Estimated by a model fitted to DFT

ZnTe [F-43m], Re on the Zn site next to Si on the Zn site by ML-estimated HSE06 -> binding energy for all-neutral constituents 0.36 eV
β-Si3N4, Zr-on-Si substitution in the first coordination shell of one Ca atom in place of a host Si atom by estimated HSE06 -> binding energy for Ca_Si(-1) + Zr_Si(0) → Ca_Si–Zr_Si(-1) 0.3 eV
litharge-type SnO, B_Sn-In_Sn complex by ML-predicted HSE06 -> binding energy when E_F lies at the valence band's top 0.39 eV
4H-SiC, single Zn atom replacing C and C occupying one Si site side by side by ML-HSE06 -> binding energy (positive if they attract) (C_Si(0) + Zn_C(-2) → C_Si–Zn_C(-2)) 1.47 eV